- MnIn$_{2}$Te$_{3}$S (space group P1): ML-r2SCAN+rVV10 and PBEsol+U largest shear d 9.9 pC/N